Surrogate-model predictions

With ML-predicted r2SCAN+rVV10, we obtain for NbAs(101) on top of cubic SrZrO3(110) (remark: this method failed a lab check: work of separation) a separation work of 2 J/m2.

With ML-predicted r2SCAN+rVV10, we obtain for V3Sb(111) on top of Tm(0001) a separation work of 3.25 J/m2.

With ML-predicted r2SCAN+rVV10, we obtain for monoclinic BiVO4(11-1) on top of Si(111) a separation work of 1.57 J/m2.

Calculations on AlP(110) on top of Bi2SiO5(110) with ML-predicted r2SCAN+rVV10 yield a separation work of 1.88 J/m2.

Calculations on PrMg2(111) on top of RuAl(110) with ML-predicted r2SCAN+rVV10 yield a separation work of 3.15 J/m2.

Calculations on Pm-3m LuMg(111) on 4H SiC(10-10) with ML-predicted r2SCAN+rVV10 (remark: this method failed a lab check: work of separation) yield a separation work of 3.39 J/m2.

Calculations on Pnma Ir2Si(001) on P-3m1 MgBe2N2(0001) with ML-predicted r2SCAN+rVV10 (remark: this method failed a lab check: work of separation) yield a separation work of 1.54 J/m2.

With ML-predicted r2SCAN+rVV10, we obtain for P63/mmc Pm(0001) on C2/m As2Te3(001) (remark: this method failed a lab check: work of separation) a separation work of 2.6 J/m2.